Estimated by a model fitted to DFT

| Crystal | Symmetry | System | Theory | Remark | Result |
|---|---|---|---|---|---|
| hexagonal La₂O₃ | P3̄m1 | C–Hf complex (C_La–Hf_La) | ML-HSE06 | shallow levels aren't counted | transition level below conduction band (-2/-3) 1.07 eV |
| HfO₂ | Pca2₁ | substitutional La on the Hf site adjacent to vanadium at an interstitial site | estimated HSE06 | shallow levels aren't counted | transition level above valence band (0/-1) 4.35 eV |
| Ge | - | S–Fe complex (S_Ge–Feᵢ) | ML-predicted HSE06 | - | binding energy (positive if they attract) (between neutral defects) 0.87 eV |
| BN | F-43m | Pt migration by the interstitial mechanism, zinc-blende, charge +2 | surrogate r2SCAN | - | migration barrier 2.45 eV |
| zinc-blende SiGe | - | Al–Be complex (Al_Si–Be_Ge), alloy in an ordered configuration | surrogate HSE06 | shallow levels aren't counted | transition level above valence band (-2/-3) 0.57 eV |
| α-quartz SiO₂ | P3₂21 | vacancy–Cu complex (Va_Si–Cuᵢ) | ML-HSE06 | - | binding energy (positive if they attract) (Fermi level at the valence band's top) 1.34 eV |
| Al₂O₃ | R3̄c | Cᵢ diffusion, corundum, q = 0 | ML-estimated r2SCAN | - | migration barrier 2.7 eV |
| α-CaF₂ | - | P–Sc complex (P_Ca–Sc_Ca) | ML-predicted HSE06 | shallow levels aren't counted | transition level above valence band (-3/-4) 9.14 eV |